Rough figures, taken from calculations and perturbed at random

Q: What does approximate HSE06 give for Ge substituting for Si next to a C atom at an interstitial site in diamond cubic Si (space group Fd-3m)?
A: The binding energy with the Fermi level at mid-gap is 0.16 eV.

Task: estimate the approximate HSE06 result for C on O's site next to F on O's site in α-Al2O3.
Answer: reaction energy gain for C_O(-1) + F_O(+1) → C_O–F_O(0) 0.53 eV

Q: What does approximate HSE06 give for N occupying one O site and one Ge atom in place of a host Zr atom on neighbouring sites in baddeleyite (ZrO2) (remark: Ge_Zr–N_O(+5) has rearranged away from the named sites)?
A: The complex binding energy, Ge_Zr(0) + N_O(+5) → Ge_Zr–N_O(+5) is 1.65 eV.

Task: estimate the approximate HSE06 result for one La atom in place of a host Hf atom directly beside the O monovacancy in zircon-type HfSiO4.
Answer: neutral complex dissociation energy 3.57 eV

Task: estimate the approximate HSE06 result for the nearest-neighbour pair of a single Al atom replacing Hf and Ta on the Hf sublattice in HfZrO4 (space group Pc) (an ordered alloy) (remark: the host may rearrange around Al_Hf–Ta_Hf(+2)).
Answer: position of the +2/+1 level above the VBM 0.72 eV

Task: estimate the approximate HSE06 result for the O interstitial adjacent to substitutional Si on the Y site in cubic Y2O3.
Answer: binding energy (positive if they attract) (Si_Y(+1) + O_i(0) → Si_Y–O_i(+1)) 0.58 eV

Q: What does approximate HSE06 give for Y at a site normally held by Al directly beside one Ca atom in place of a host Al atom in wurtzite AlN?
A: The neutral binding energy is -0.02 eV.

Q: What does approximate HSE06 give for substitutional O on the C sublattice next to a vacant C site in 4H-SiC?
A: The energy lowering upon pairing, O_C(0) + v_C(-1) → O_C–v_C(-1) is 2.31 eV.

Task: estimate the approximate r2SCAN result for the Br interstitial in charge state +1 in HfO2 (space group Pca21) (polar orthorhombic).
Answer: migration barrier (along [1 0 0]) 1.33 eV

Q: What does approximate HSE06 give for Al migration by the interstitial mechanism in GaN (space group P63mc) (wurtzite, charge +1)?
A: The rate-limiting migration barrier (within the (0 0 1) plane) is 1.53 eV.

Task: estimate the approximate r2SCAN result for N migration by the interstitial mechanism in SnO2 (space group P42/mnm) (rutile, charge +3).
Answer: kinetic barrier to long-range diffusion (along [0 0 1]) 0.44 eV

Task: estimate the approximate HSE06 result for Ru in interstitial configuration carrying total charge +2 in La2O3 (space group P-3m1) (hexagonal) (remark: If the spin changes on the way, to 2 unpaired electrons, the barrier in r2SCAN could be as low as 2.71 eV; If the spin changes on the way, to 2 unpaired electrons, the barrier in HSE06 could be as low as 2.69 eV).
Answer: activation energy for migration (within the (0 0 1) plane) 3.04 eV

Q: What does approximate HSE06 give for the Mo monovacancy in the first coordination shell of substitutional Se on the S site in 2H-MoS2 (space group P63/mmc) (remark: Se_S–v_Mo(-3) may not be converged; v_Mo(-3) may not be converged)?
A: The binding energy associated with Se_S(0) + v_Mo(-3) → Se_S–v_Mo(-3) is -0.25 eV.

Task: estimate the approximate r2SCAN result for vanadium migration by the interstitial mechanism in GeO2 (space group P42/mnm) (rutile, charge +3, unpaired electrons: 2).
Answer: migration energy along [0 0 1] 0.63 eV

Q: What does approximate HSE06 give for S occupying one O site directly beside an interstitial Zn atom in wurtzite ZnO?
A: The binding energy evaluated at mid-gap is 0.18 eV.

Task: estimate the approximate r2SCAN result for Cl in interstitial configuration carrying total charge +1 in InP (space group F-43m) (zinc-blende).
Answer: diffusion barrier (in all three dimensions) 1.24 eV